formula & symmetry & system & functional & remark & result \\
\hline
Y6Zn20Ni3Rh3Au8 & R3m & - & ML-r²SCAN & - & modulus of rigidity (G) 36.4 GPa \\
Ca$_{6}$Tl$_{5}$ & P42$_{1}$2 & - & ML-r2SCAN+rVV10 & - & modulus of rigidity (G) 18.7 GPa \\
6H-SiC(0001) contacted by TiOs & - & - & ML-r2SCAN with HSE06 band edges & this method failed a lab check & Schottky barrier to the conduction band 0.93 eV \\
CaCoF$_{5}$ & P2$_{1}$/c & - & ML-r2SCAN+U & - & modulus of rigidity (G) 27.2 GPa \\
Si3N4 & Fd-3m & Si vacancy & ML-r2SCAN with HSE06 band edges & further charges may be stable & (0/-1) acceptor level above the valence band 1.51 eV \\
non-crystalline GeSiSe (atomic ratio Ge:Si:Se = 22:30:48) & - & - & ML-r2SCAN+D3 & a learned potential made the glass & predicted E$_{g}$ excluding tail states 1.66 eV \\
non-crystalline Ba$_{16.7}$Ta$_{7.8}$Zr$_{7.4}$Al$_{7}$O$_{61.2}$ & - & - & ML-r2SCAN+rVV10 & a learned potential made the glass & volumetric mass density 5.57 g/cm^3 \\
Al0.1875Ga0.8125As0.0625P0.9375/Al0.375Ga0.625P on GaAs(001) & - & - & ML-HSE06+SOC & this method failed a lab check & ΔE$_{c}$ (Al$_{0.375}$Ga$_{0.625}$P relative to Al$_{0.1875}$Ga$_{0.8125}$As$_{0.0625}$P$_{0.9375}$) -0.08 eV \\
Tb$_{2}$Pt$_{2}$Ca & P4/mbm & Pt–Ca antisite pair, charge: 0 & ML-r²SCAN & - & formation energy of a close antisite pair 2.81 eV \\
AgRe on an Al$_{2}$O$_{3}$ substrate & - & - & ML-r²SCAN & a learned potential made the glass & unrelaxed work of separation 0.61 J/m² \\
Al-terminated Ti$_{3}$AlC$_{2}$(0001) with a CuAu(101) overlayer & - & - & ML-r2SCAN+rVV10 & this method failed a lab check & work of separation 2.99 J/m² \\
diamond-structured C(110) with a Pd(111) overlayer & - & - & ML-r2SCAN+rVV10 with HSE06 band edges & - & Schottky barrier to the conduction band 3.99 eV \\